- 1L-α-In$_{2}$Se$_{3}$ (tetrahedral In down)/ZrSiS interface: ML-r2SCAN+rVV10 with HSE06 band edges (remark: this method failed a lab check) electron barrier 0.8 eV
- orthorhombic La$_{3}$BiTe$_{6}$(601) surface [Cmc2$_{1}$, orthorhombic], from the bulk band edges: ML-HSE06 ionization potential 5.3 eV
- orthorhombic BaPd$_{2}$Ge$_{4}$ [Immm, orthorhombic]: ML-r2SCAN plasma frequency 4.2 eV
- Y2Al3Mg2 [C2/m]: ML-r2SCAN (remark: without LO-TO splitting) highest zone-center phonon frequency 341 cm⁻¹
- orthorhombic Y$_{3}$CoIn$_{3}$Si$_{2}$ [Pmmm, orthorhombic]: ML-r2SCAN formation energy -0.6 eV per atom
- trigonal Th$_{2}$IrO$_{6}$ [P321, trigonal]: ML-HSE06 estimated band gap 1.7 eV
- Ir2Si (010) [Pnma] deposited on Cu2ZnGeS4 (110) [I-42m]: ML-r2SCAN+rVV10 (remark: this method failed a lab check) work of separation 1.7 J/m²
- rhombohedral MgSb$_{2}$Se$_{2}$S$_{2}$ [R$\bar{3}$m, rhombohedral], V$_\text{Sb}$ defect, at the allowed chemical potentials that minimize its formation energy: ML-r2SCAN with HSE06 band edges (remark: further charges may be stable) formation energy with Fermi level in mid gap -0.1 eV
- PbZr3In8Sn4N16 [I-4m2]: ML-r2SCAN electronic permittivity by r2SCAN 10
- tetragonal TcCuAl$_{2}$ [P4/mmm, tetragonal]: ML-r2SCAN, from the Fermi surface mean plasma frequency 5.0 eV
- hexagonal La$_{5}$RuPb$_{3}$ [P6$_{3}$/mcm, hexagonal]: ML-r2SCAN resistivity at 300 K 245 μΩ cm
- SrMn2(Nb2O7)2 [P-1]: ML-r2SCAN+U and HSE06 electronic permittivity 4.2